Task: estimate the ML model of a dielectric-dependent hybrid + spin-orbit coupling result for the junction between CaZr₀.₅Sn₀.₅O₃ and potassium tantalate (substrate: KTaO₃(001)) (remark: this method failed a lab check).
Answer: valence-band edge of CaZr₀.₅Sn₀.₅O₃ above that of KTaO₃ -0.5 eV

Q: What does an ML model of a dielectric-dependent hybrid + spin-orbit coupling give for the junction between PbZr₀.₂₅Ti₀.₇₅O₃ and calcium stannate (substrate: K₀.₅Ag₀.₅TaO₃(001)) (remark: this method failed a lab check)?
A: The valence-band edge of PbZr₀.₂₅Ti₀.₇₅O₃ above that of CaSnO₃ is 1.8 eV.

Task: estimate the ML model of a dielectric-dependent hybrid + spin-orbit coupling result for SrZrO3/SrHf0.5Sn0.5O3 on KTaO3(001) (remark: this method failed a lab check).
Answer: valence-band edge of SrZrO₃ above that of SrHf₀.₅Sn₀.₅O₃ 0.2 eV

Task: estimate the ML model of a dielectric-dependent hybrid + spin-orbit coupling result for the junction between β-(Al₀.₂₅Ga₀.₇₅)₂O₃ and β-(Al₀.₆₂₅Ga₀.₃₇₅)₂O₃ (substrate: β-Al₀.₇₅In₀.₅Ga₀.₇₅O₃(−201)) (remark: this method failed a lab check).
Answer: valence-band edge of β-Al₀.₅Ga₁.₅O₃ above that of β-Al₁.₂₅Ga₀.₇₅O₃ 0.3 eV

Task: estimate the ML model of a dielectric-dependent hybrid + spin-orbit coupling result for KTaO3/La0.5Y0.5ScO3 on SrHfO3(001) (remark: this method failed a lab check).
Answer: valence-band edge of KTaO₃ above that of La₀.₅Y₀.₅ScO₃ 0.2 eV

Q: What does an ML model of a dielectric-dependent hybrid + spin-orbit coupling give for the junction between β-AlIn₀.₂₅Ga₀.₇₅O₃ and β-AlIn₀.₅Ga₀.₅O₃ (substrate: β-In₀.₂₅Ga₁.₇₅O₃(−201)) (remark: this method failed a lab check)?
A: The valence-band edge of β-AlIn₀.₂₅Ga₀.₇₅O₃ above that of β-AlIn₀.₅Ga₀.₅O₃ is -0.2 eV.

Q: What does an ML model of a dielectric-dependent hybrid + spin-orbit coupling give for the junction between BaZr₀.₇₅Sn₀.₂₅O₃ and LaAl₀.₂₅Sc₀.₇₅O₃ (substrate: Sr₀.₅Pb₀.₅Hf₀.₅Ti₀.₅O₃(001)) (remark: this method failed a lab check)?
A: The valence-band edge of BaZr₀.₇₅Sn₀.₂₅O₃ above that of LaAl₀.₂₅Sc₀.₇₅O₃ is -0.5 eV.

Q: What does an ML model of a dielectric-dependent hybrid + spin-orbit coupling give for BaSn0.5Ti0.5O3/PbSn0.5Ti0.5O3 on NdGaO3(001) (remark: this method failed a lab check)?
A: The valence-band edge of BaSn₀.₅Ti₀.₅O₃ above that of PbSn₀.₅Ti₀.₅O₃ is -1.2 eV.

Q: What does an ML model of a dielectric-dependent hybrid + spin-orbit coupling give for Ba0.5Sr0.5TiO3/BaTiO3 on KNbO3(001) (remark: this method failed a lab check)?
A: The valence-band edge of Ba₀.₅Sr₀.₅TiO₃ above that of BaTiO₃ is 0.0 eV.

Task: estimate the ML model of a dielectric-dependent hybrid + spin-orbit coupling result for the junction between lead titanate and potassium niobate (substrate: LaAl₀.₅Lu₀.₅O₃(001)) (remark: this method failed a lab check).
Answer: valence-band edge of PbTiO₃ above that of KNbO₃ 1.0 eV

Q: What does an ML model of a dielectric-dependent hybrid + spin-orbit coupling give for PbTiO3/KTa0.5Nb0.5O3 on YScO3(001) (remark: this method failed a lab check)?
A: The valence-band edge of PbTiO₃ above that of KTa₀.₅Nb₀.₅O₃ is 1.1 eV.

Q: What does an ML model of a dielectric-dependent hybrid + spin-orbit coupling give for the junction between β-(Al₀.₇₅Ga₀.₂₅)₂O₃ and β-AlGaO₃ (substrate: β-AlIn₀.₂₅Ga₀.₇₅O₃(001)) (remark: this method failed a lab check)?
A: The valence-band edge of β-Al₁.₅Ga₀.₅O₃ above that of β-AlGaO₃ is -0.2 eV.